Surrogate-model predictions

Fm-3m Pb(111) on P-3m1 PtS2(0001) was studied in ML-estimated r2SCAN+rVV10 (remark: this method failed a lab check: work of separation), where its work of separation equals 0.69 J/m². Within ML-estimated r2SCAN+rVV10, HfTe$_2$(0001) on AgInS$_2$(110) (remark: this method failed a lab check: work of separation) is found to have a work of separation of 0.25 J/m². Ta$_3$B$_2$(100) on hexagonal NbN(10$\bar{1}$0) was studied in ML-estimated r2SCAN+rVV10, where its work of separation equals 3.68 J/m². Within ML-estimated r2SCAN+rVV10, SrSn$_2$As$_2$(0001) on Cr$_5$B$_3$(101) is found to have a work of separation of 1.67 J/m².